Surrogate-model predictions

formula, functional, remark, work of separation [J/m²]
Be(10-10) grown on BeO2H2(001), surrogate r2SCAN+rVV10, this method failed a lab check: work of separation, 0.79
Mo2C(010) grown on Nb5Ge3(110), surrogate r2SCAN+rVV10, -, 4.83
BaMg2Bi2(0001) grown on LiNbO2(0001), surrogate r2SCAN+rVV10, -, 0.6
SrSn(001) grown on ZrRu(110), surrogate r2SCAN+rVV10, -, 2.09
I41md NbAs(001) on R-3c IrF3(10-11), surrogate r2SCAN+rVV10, this method failed a lab check: work of separation, 3.96
Cu3Au(111)/CoSi2(111), surrogate r2SCAN+rVV10, "this method has passed no lab check, and failed one on pairs that react", 2.84
MgTe(11-20) grown on FeS2(100), surrogate r2SCAN+rVV10, -, 0.61
Y2SiO5(11-1) grown on LaCuOSe(101), surrogate r2SCAN+rVV10, -, 1.33